Provenance: each value below was estimated by a machine-learned model emulating the named method, and none was calculated or measured. Some random noise has been added.

With estimated DFT-HSE06, the pair binding energy for neutral defects (positive = bound) for the Si_Ga–Ru_Ga center in zinc-blende gallium arsenide (F-43m) is 0.2 eV.
At the estimated DFT-HSE06 level, the complex binding energy for neutral defects (positive if bound) for a complex of substitutional As on the O site and substitutional W on the Ti site (As_O–W_Ti) in tetragonal strontium titanium trioxide is 1.5 eV.
The binding energy E_b for neutral pair from neutral constituents (positive if bound) for sulfur at an interstitial site next to manganese at an interstitial site (Sᵢ–Mnᵢ) in alpha-Al₂O₃, according to estimated DFT-HSE06, is about 4.3 eV.
The estimated DFT-HSE06 number for the association energy for neutral pair from neutral constituents (positive means attraction) of the molybdenum-copper pair (Mo_i–Cu_i) in hafnon (HfSiO4) is 0.8 eV.
Evaluating the E_bind (neutral defects, positive = bound) for the Be_Al-Li_Al associate in θ-aluminium oxide (C2/m, no. 12) with estimated DFT-HSE06 gives -0.2 eV.
Checked the estimated DFT-HSE06 binding energy for neutral pair from neutral constituents (positive if bound) for manganese at an interstitial site adjacent to oxygen at an interstitial site in tungstenite (WS2) (P63/mmc, no. 194) and got 1.8 eV.
Result for a defect pair of a vacancy on the O sublattice and N in an interstitial position in anatase (TiO₂), estimated DFT-HSE06 level, binding energy of the complex for neutral pair from neutral constituents (positive if bound): about 4.5 eV.
Estimated DFT-HSE06 | one Fe atom adsorbed on the sheet with Ge substituting for Te as its nearest neighbour in 1L-MoTe2 | neutral-state binding energy | 1.46 eV
Density functional theory with estimated DFT-HSE06 puts the pairing energy (neutral defects, positive if bound) for a tungsten interstitial paired with boron-site tin in zinc-blende BAs at about -0.4 eV.
Result for a vacancy of Zn next to interstitial S in InGaZnO4 (P2/m, an ordered alloy), estimated DFT-HSE06 level, binding energy (positive if they attract) (between neutral defects): about 5.11 eV.
The binding energy for neutral pair from neutral constituents (isolated defects minus complex) for a complex of a Ti interstitial and substitutional C on the O site in rhombohedral perovskite LaAlO3, according to estimated DFT-HSE06, is about 5.6 eV.
In estimated DFT-HSE06, the binding energy of the complex (neutral pair from neutral constituents, positive = bound) associated with Be$_{\mathrm{Al}}$-Ti$_{\mathrm{i}}$ in rhombohedral LaAlO$_3$ is about 7.01 eV.
The estimated DFT-HSE06 number for the association energy (positive = bound) for neutral defects of a Si_Ge-N_i pair in rutile GeO2 is 0.2 eV.
Here the binding energy of the complex (positive = bound) for neutral defects for a nearest-neighbor Niᵢ–Na_{La} pair in hexagonal lanthanum oxide (P3̄m1, #164) is given by estimated DFT-HSE06 as 5.0 eV.
As for the complex formed by a Ru dopant on a Ti site and a Ta interstitial defect in anatase titanium(IV) oxide (I4₁/amd), the pairing energy (positive = bound) for neutral defects with estimated DFT-HSE06 comes out at 3.9 eV.
